Estimates for ideal, clean interfaces

Fm-3m Al(100) on P6222 NbGe2(10-11) was studied in ML-predicted r²SCAN+rVV10, where its work of separation W_sep equals 2.46 J m-2.
the Rh(111)/BaWO₄(101) (scheelite structure) interface was studied in ML-predicted r²SCAN+rVV10 (remark: this method failed a lab check: a work of adhesion's change between two substrates), where its work of separation W_sep equals 0.74 J m-2.
a cubic MgS(100)/rhombohedral Ba₂NF(101̄4) stack was studied in ML-predicted r²SCAN+rVV10, where its work of separation W_sep equals 0.74 J m-2.
Within ML-predicted r²SCAN+rVV10, Fd-3m HfW2(111) on Pa-3 PdSb2(111) is found to have a work of separation W_sep of 4.33 J m-2.
Within ML-predicted r²SCAN+rVV10, a tetragonal MoSi₂(001)/cubic FeSi(110) stack (remark: this method failed a lab check: work of separation) is found to have a work of separation W_sep of 3.53 J m-2.
a monoclinic TiO(001)/bcc Cr(100) stack was studied in ML-predicted r²SCAN+rVV10, where its work of separation W_sep equals 2.19 J m-2.
Within ML-predicted r²SCAN+rVV10, an orthorhombic KCuO₂(110)/rhombohedral RbHoO₂(0001) stack is found to have a work of separation W_sep of 0.65 J m-2.
a cubic LiBr(100)/tetragonal WO₃(001) stack was studied in ML-predicted r²SCAN+rVV10, where its work of separation W_sep equals 0.33 J m-2.
a tetragonal TaRu(101)/orthorhombic HfSi(110) stack was studied in ML-predicted r²SCAN+rVV10, where its work of separation W_sep equals 3.54 J m-2.
Within ML-predicted r²SCAN+rVV10, P4/mmm MnPd(101) on P63mc PbI2(0001) [4H polytype] (remark: this method failed a lab check: work of separation) is found to have a work of separation W_sep of 0.66 J m-2.
an orthorhombic GeAsSe(001)/cubic YN(100) stack was studied in ML-predicted r²SCAN+rVV10, where its work of separation W_sep equals 0.6 J m-2.
P63/mmc Ta2AlC(0001) on P6/mmm SrAg5(0001) was studied in ML-predicted r²SCAN+rVV10, where its work of separation W_sep equals 3.19 J m-2.